# Machine-learning estimates for known or invented materials (not simulated directly)

- amorphous LiLaO$_{x}$ (Li:La = 95:5): ML-r2SCAN+rVV10 (remark: a learned potential made the glass) modulus of elasticity in tension 72 GPa
- Zr$_{2}$Si on top of β-Ga$_{2}$O$_{3}$(001): ML-r2SCAN with HSE06 band edges (remark: this method failed a lab check) n-SBH -0.05 eV